Properties predicted by machine learning for real and hypothetical materials:

| Compound | Space group | Theory | C13 [GPa] |
|---|---|---|---|
| Hf3Ge2Te6 | R-3m | ML-r2SCAN+rVV10 | 13 |
| NaLaS2 | Cmc21 | ML-r2SCAN+rVV10 | 29 |
| Mg3Ni3Ga2 | C2/m | ML-DFT-r2SCAN | 54 |
| ErBa3O2(SeO3)2F | I-42m | ML-DFT-r2SCAN | 45 |
| Co2Ti3Ta(PO4)6 | R3 | ML-r2SCAN+U | 97 |
| PdNi6Si5 | Immm | ML-DFT-r2SCAN | 154 |
| CsW3F3Cl4 | P-31c | ML-r2SCAN+U+rVV10 | 11 |
| Mg2Te3S | Pm | ML-DFT-r2SCAN | 23 |
| Sc2Mn8AgPt2Au2 | C2/m | ML-DFT-r2SCAN | 69 |
| Ca5Si6 | Cmmm | ML-DFT-r2SCAN | 33 |
| CoSn3Sb3 | P1 | ML-r2SCAN+rVV10 | 35 |
| Ti3CdO | P-6m2 | ML-DFT-r2SCAN | 83 |